Estimates, from a fitted model

For each compound: ML-estimated elastic constant c11 [GPa]; ML-estimated formation enthalpy [eV/atom]; ML-estimated thermal conductivity [W/mK]; ML-estimated Debye characteristic temperature [kelvin]; ML-estimated microhardness [gigapascals]
CdAl₂, 95 0.05 101 301 1.94
FSi₂, 121 -1.12 11.3 433 6.8
BaGeCl₆, 33.8 -1.79 1.02 205 1.20
Ti0.11V0.89, 218 -0.05 15.7 377 3.45
Cu₃Ge₃B₂O₁₂, 203 -1.81 5.9 494 9.0
CsAl3Br10, 13.6 -1.52 0.52 114 0.71
Sb₇W₃, 188 0.06 6.4 269 4.21
S₀.₈Te₀.₂, 21.7 -0.01 1.54 175 0.95
Ca0.931Pd2.061Al0.0075Sn0.0005, 153 -0.67 37.6 266 3.95
potassium calcium trifluoride (KCaF₃), 111 -3.74 4.44 419 0.90
Hf₀.₈Y₀.₂O₁.₉₀₉, 357 -3.86 2.14 464 12.7
Ni0.96W0.04, 271 0.00 55 446 1.92
Mn₃.₂₄Sn₀.₇₆, 124 -0.05 5.4 320 4.07
RuAu2Br9, 17.8 -0.31 0.65 111 0.86
cubic Fe₀.₉₃Pd₃.₀₇ (Fm3̄m, No. 225), 210 -0.15 51 311 2.18
tetragonal Lu₁₂Fe₂.₄₈Pb₂.₅₂ (I4/mmm, No. 139), 107 -0.35 1.11 193 3.43